# Properties predicted by machine learning for possibly hypothetical materials

S77Sb13Te10 glass; ML-HSE06 (remark: a learned potential made the glass); estimated gap without tail states 1.95 eV
CaBa3B8O16 in P-1; ML-r²SCAN (remark: without LO-TO splitting); highest phonon wavenumber at q = 0 (without LO–TO splitting) 1543 cm^-1